At the ML-r2SCAN+rVV10 shifted to the HSE06 gap level, ZrTe9C2 (P212121) shows a direct-transition absorption coefficient α(589 nm) of 33 per μm. At the ML-r2SCAN shifted to the HSE06 gap level, TlPuF₄ (P4/mmm, No. 123) shows a direct-transition absorption coefficient α(589 nm) of 0 per μm.